# Surrogate-model predictions (not calculations)

BeIn$_4$N$_5$(210) (I$\bar{4}$, #82) by ML-r2SCAN+rVV10 => work function 5.26 eV
TiW$_2$C$_3$(10$\bar{1}$1) (P$\bar{3}$m1, #164) by ML-r2SCAN => work function 4.03 eV
Mn$_3$Al(211) (Pm$\bar{3}$n, #223) by ML-r2SCAN => work function 4.14 eV
HoMn$_2$(310) (Fd$\bar{3}$m, #227) by ML-r2SCAN => work function 3.37 eV